Estimated by a model fitted to DFT

crystal, theory, remark, separation work [J m⁻²]
Cu2SnTe3(010) (Imm2)/Rb2SnCl6(100) (Fm-3m), surrogate r2SCAN+rVV10, this method failed a lab check: work of separation, 0.2
I4/mcm Co2B(101) on R-3m Ba2NF(10-14), surrogate r2SCAN+rVV10, this method failed a lab check: work of separation, 1.8
Nb2AlC(0001) (P6_3/mmc)/Ga2AsP(100) (P-4m2) [zincblende (110)], surrogate r2SCAN+rVV10, this method failed a lab check: work of separation, 3.2
MoP(10-10) (P-6m2)/CuS(0001) (P6_3/mmc), surrogate r2SCAN+rVV10, -, 1.6
I4/mcm Mo2B(101) on C2/m AlNbO4(20-1), surrogate r2SCAN+rVV10, this method failed a lab check: work of separation, 1.3
Pm-3m Ni3Si(111) on P6/mmm VB2(10-12), surrogate r2SCAN+rVV10, -, 4.2
P6/mmm YSi2(10-11) on Pnma Co2Si(100), surrogate r2SCAN+rVV10, -, 3.9
NaTmS2(10-14) (R-3m)/CsPbCl3(100) (Pm-3m), surrogate r2SCAN+rVV10, -, 0.7